{"formula": "Sc₂AgC", "sg": "R-3m", "case": "C hopping between interstitial positions, path: the easiest", "xc": "ML-r²SCAN on a learned potential's paths", "diffusion barrier [eV]": 0.92}
{"formula": "SiSn₂O₆", "sg": "P4₂/mnm", "case": "point defect N_O, in the growth limit that most favours this defect", "xc": "ML-r²SCAN with HSE06 band edges", "remark": "further charges may be stable", "formation energy with the Fermi level at midgap [eV]": 2.78}
{"formula": "KUS3", "sg": "I4/mcm", "xc": "ML-r²SCAN+rVV10", "remark": "without LO-TO splitting", "highest-frequency Γ mode without LO–TO splitting [cm-1]": 380}
{"formula": "CaAuZn₃", "sg": "I4mm", "xc": "ML-r²SCAN+rVV10", "formation enthalpy [eV atom⁻¹]": -0.39}
{"formula": "NaTl2AsCl6", "sg": "R-3", "xc": "ML-r²SCAN+rVV10", "hole effective mass [m₀]": 3.05}
{"formula": "HfMo₂ contact on GaN (10-10)", "xc": "ML-r²SCAN with HSE06 band edges", "remark": "this method failed a lab check", "Ec − EF at the interface [eV]": 0.74}
{"formula": "Al₀.₅Ga₀.₅N/InN heterojunction grown on AlN(0001)", "xc": "ML-HSE06 with spin–orbit coupling", "remark": "this method failed a lab check", "CBM of InN relative to Al₀.₅Ga₀.₅N [eV]": -1.58}
{"formula": "La₁₄N₉S₅", "sg": "R-3m", "xc": "ML-DFT (r2SCAN)", "formation enthalpy [eV atom⁻¹]": -1.91}
{"formula": "In₃SbS₃ (40-1)", "sg": "C2", "xc": "ML-r²SCAN+rVV10", "surface energy γ [J/m²]": 0.52}
{"formula": "β-Ga₂O₃/β-Al₀.₂₅Ga₁.₇₅O₃ heterojunction grown on β-In₂O₃(010)", "xc": "an ML model of a dielectric-dependent hybrid with spin–orbit coupling", "remark": "this method failed a lab check", "VBM of β-Ga₂O₃ relative to β-Al₀.₂₅Ga₁.₇₅O₃ [eV]": 0.00}
{"formula": "Zr₆CuAs₂", "sg": "P-62m", "xc": "ML-DFT (r2SCAN)", "bulk elastic modulus [GPa]": 129}
{"formula": "LaPdW", "sg": "Pnma", "xc": "ML-DFT (r2SCAN)", "free-carrier plasma frequency [eV]": 2.99}
{"formula": "Ti₅Mo₄Pd (110)", "sg": "P4/mmm", "xc": "ML-DFT (r2SCAN)", "surface energy γ [J/m²]": 2.28}
{"formula": "Na₆SrIn₃Sb₆H₈Ru", "sg": "C2", "xc": "ML-DFT (r2SCAN)", "formation enthalpy [eV atom⁻¹]": -0.34}
{"formula": "La₂SrPtO₆", "sg": "P2₁/c", "case": "point defect V_La, in the growth limit that most favours this defect", "xc": "ML-r²SCAN with HSE06 band edges", "remark": "further charges may be stable", "formation energy with the Fermi level at midgap [eV]": 0.43}
{"formula": "TlLi₂Cl₃·2H₂O", "sg": "C2/c", "xc": "ML-hybrid DFT (HSE06)", "optical dielectric constant": 2.85}
{"formula": "non-crystalline Al₀.₅₂Si₀.₄₈O₁.₂₈₇N₀.₃₀₂", "xc": "ML-r²SCAN+rVV10", "remark": "a learned potential made the glass", "E_form [eV atom⁻¹]": -2.66}
{"formula": "K₂CrO₄", "sg": "Pnma", "xc": "ML-r²SCAN+rVV10", "formation enthalpy [eV atom⁻¹]": -2.18}
{"formula": "Ru", "sg": "P63/mmc", "case": "dilute Sc solute", "xc": "ML-DFT (r2SCAN)", "enthalpy of dissolution of the solute from its elemental form [eV]": -0.11}
{"formula": "Ag₄Bi₂B₄Se₉S₂", "sg": "P1", "xc": "ML-optB88-vdW", "formation enthalpy [eV atom⁻¹]": -0.19}
{"formula": "CsNaLi₂Se₄ (010)", "sg": "Fmmm", "xc": "ML-DFT (r2SCAN)", "surface energy γ [J/m²]": 0.20}
{"formula": "Bi impurity in Ni at T = 800 K", "xc": "ML-DFT (r2SCAN)", "grain boundary segregation free energy [eV]": -1.14}
{"formula": "Al₀.₆₂₅Ga₀.₃₇₅As₀.₈₇₅P₀.₁₂₅/Si₀.₀₆₂₅Ge₀.₉₃₇₅ heterojunction grown on AlP₀.₈₁₂₅Sb₀.₁₈₇₅(001)", "xc": "ML-HSE06 with spin–orbit coupling", "remark": "this method failed a lab check", "VBM of Al₀.₆₂₅Ga₀.₃₇₅As₀.₈₇₅P₀.₁₂₅ relative to Si₀.₀₆₂₅Ge₀.₉₃₇₅ [eV]": -1.04}
{"formula": "Ga2TeS2", "sg": "Cc", "case": "Mg on Ga's site", "xc": "ML-DD-RSH-CAM", "remark": "further charges may be stable", "transition level ε(1-/0) measured from the VBM [eV]": 0.52}